Machine-learning estimates for possibly hypothetical materials (not first-principles results)

Compound; Symmetry; Method; G [GPa]
Ti2Co3W3N2; P1; ML-DFT (r2SCAN); 145
Cu11Ir2N11; P-1; ML-DFT (r2SCAN); 41.5
SrAu6Ge2; P4/mmm; ML-DFT (r2SCAN); 18.9
Ir2AuIn4; R-3m; ML-DFT (r2SCAN); 30.8
RaInNi2; Pmma; ML-DFT (r2SCAN); 19.4
Ti2NbAg3Sb6Se18; P63/mmc; ML-r2SCAN+rVV10; 14.6
zinc rhodate; Pnma; ML-r2SCAN+U; 63
Hf3MnGa6Pd26; C2/m; ML-DFT (r2SCAN); 61
RbLi2(OH)3; P21/m; ML-r2SCAN+rVV10; 18.4
Fe3GaMg2; R3; ML-DFT (r2SCAN); 51
Nb9Cu3B5; P-62m; ML-DFT (r2SCAN); 100
C6H10Li2I2N2S2; P-1; ML-r2SCAN+rVV10; 4.9
PbCaMo2O8; P-3m1; ML-DFT (r2SCAN); 18.5
Y4Si3Bi5; P-4m2; ML-DFT (r2SCAN); 32.4
Ba2LaCrO6; Ibca; ML-r2SCAN+U; 41.9
ZnGaIO6; P312; ML-r2SCAN+rVV10; 63